C18H20N6O10 in C2 | ML-r²SCAN+rVV10 shifted to the HSE06 gap | photon energy at which the direct absorption coefficient reaches 1 μm⁻¹: 2.97 eV
monoclinic YInSe3 in P21/m | ML-r²SCAN+rVV10 shifted to the HSE06 gap | photon energy at which the direct absorption coefficient reaches 1 μm⁻¹: 2.39 eV
monoclinic PrNdW2N6 in P21/m | ML-r²SCAN shifted to the HSE06 gap | photon energy at which the direct absorption coefficient reaches 1 μm⁻¹: 2.62 eV
TlMoO4F in C2/m | ML-r²SCAN shifted to the HSE06 gap | photon energy at which the direct absorption coefficient reaches 1 μm⁻¹: 4.65 eV